Estimated by a model fitted to DFT

- Pnma GdGaO3(100) on Fm-3m GeTe(110): estimated r2SCAN+rVV10 ideal work of separation (W_sep) 0.51 J m-2
- rutile-type RuO₂(100) on a cubic Mo₃Ga(110) substrate: estimated r2SCAN+rVV10 ideal work of separation (W_sep) 4.27 J m-2
- hexagonal close-packed Os(10-11) on a trigonal Ti₃O(10-11) substrate: estimated r2SCAN+rVV10 ideal work of separation (W_sep) 5.89 J m-2
- CoAl(110)/Mo-terminated A15-structured Mo₃Si(110): estimated r2SCAN+rVV10 (remark: this method has passed no lab check, and failed one on pairs that react) separation work 4.49 J m-2